Surrogate-model predictions

Crystal, Method, W_sep [J m-2]
P42/nmc Nb4O5(201) on P-3m1 Co2AlSi2(0001), ML-estimated r2SCAN+rVV10, 1.8